# Machine-learning estimates for materials that may not exist (not simulated directly)

With ML-r2SCAN, we obtain for Sc₄AgInAl₂ [R-3m] a states at the Fermi level of 0.689 per eV per atom.
Calculations on HoRh2Ge2 [Cmmm] with ML-r2SCAN yield a reflectance (450 nm) of 43.6 %.